Task: estimate the ML-r²SCAN+rVV10 result for orthorhombic ScTe4Y3 in Cmmm, no. 65.
Answer: imaginary part of the interband dielectric function at 5 eV 9.7

Task: estimate the ML-DFT (r2SCAN) result for monoclinic Se4TiV in C2/m, no. 12.
Answer: density of states at the Fermi energy 0.321 per eV per atom

Q: What does ML-DFT (r2SCAN) give for rhombohedral KNP2Zn4 in R-3m, no. 166 (at 300 kelvin)?
A: The median v_g (heat carriers) is 2.50 km/s.

Q: What does ML-r²SCAN+rVV10 give for tetragonal RhSb7SeTe7Th7 in I4/mmm, no. 139?
A: The imaginary part of the interband dielectric function at 3 eV is 15.2.